Every entry in this file is a machine-learned estimate of what the listed functional would return, not a calculated or measured result. Some random noise has been added.

The predicted pairing energy for neutral pair from neutral constituents (energy cost of separating the pair) for the F–Na complex (F_O–Na_i) in rock-salt MgO, using ML-estimated HSE06 hybrid DFT, is 0.3 eV.
If you need the segregation energy (dopant energy at the best interface site minus that inside the semiconductor) for one H atom in an interstitial position at the SiGe(100) face beneath a layer of Pb (remark: an idealized interface), ML-estimated r2SCAN meta-GGA gives -0.61 eV.
ML-estimated r2SCAN meta-GGA predicts the segregation energy (best interface site versus semiconductor bulk, negative values favour pile-up) for Ga occupying one Si site at the interface of HfN on Si(100) (remark: an idealized interface) to be about -0.3 eV.
In the case of the Cu_i defect in the interfacial region of Yb (fcc)/Si(111) (remark: an idealized interface), the segregation energy (final minus initial energy as the dopant leaves the semiconductor interior for the best interface site) from ML-estimated r2SCAN meta-GGA is -2.2 eV.
In the ML-estimated HSE06 hybrid DFT description of the (Sr_Si–Y_Si) defect complex in Si-I, the binding energy (positive if they attract) (between neutral defects) is 2.38 eV.
System: Co_Zn-P_Zn in zincblende ZnSe (F-43m); functional: ML-estimated HSE06 hybrid DFT; binding energy (positive if they attract) (between neutral defects): 2.0 eV.
